Approximate values from a learned model for known or invented materials (not simulated directly)

ML-r2SCAN run on In2Ni4ZrCu [P-6m2] finished: colour CIELAB (L*) = 77.0